Formula; Functional; Remark; Work of separation [J m-2]
Re(0001) on Y2Si2O7(110) (thortveitite structure); ML-r2SCAN+rVV10; this method failed a lab check; 1.20
TiB(101)/Ru(0001) interface; ML-r2SCAN+rVV10; this method failed a lab check; 4.84
Mo2C(101)/Ba(110) interface; ML-r2SCAN+rVV10; this method failed a lab check; 2.09
Ta-terminated TaB2(0001)/Pt(001) interface; ML-r2SCAN+rVV10; this method failed a lab check; 6.31
NiGe(210)/Bi(0001) interface; ML-r2SCAN+rVV10; this method failed a lab check; 0.93
B-terminated Ta2B(001)/Ga(010) interface; ML-r2SCAN+rVV10; this method failed a lab check; 2.84
KTaO3(110)/AgMg(110) interface; ML-r2SCAN+rVV10; this method failed a lab check; 0.99
KBr(110)/Pb(111) interface; ML-r2SCAN+rVV10; this method failed a lab check; 0.26
AgMg(110) on Y2SiO5(001) (X2 oxyorthosilicate structure); ML-r2SCAN+rVV10; this method failed a lab check; 1.10
TiC(001)/Ba(110) interface; ML-r2SCAN+rVV10; this method failed a lab check; 1.36
TiN(001)/Ru(0001) interface; ML-r2SCAN+rVV10; this method failed a lab check; 2.90
BaF2(111)/Ir(001) interface; ML-r2SCAN+rVV10; this method failed a lab check; 0.66
HfC(110)/Sr(001) interface; ML-r2SCAN+rVV10; this method failed a lab check; 2.45
Ba(110) on Pt2Si(100) (ThH2 structure); ML-r2SCAN+rVV10; this method failed a lab check; 2.52
LiF(001)/AgMg(110) interface; ML-r2SCAN+rVV10; this method failed a lab check; 0.29
α-cristobalite-structured SiO2(101)/V(110) interface; ML-r2SCAN+rVV10; this method failed a lab check; 0.47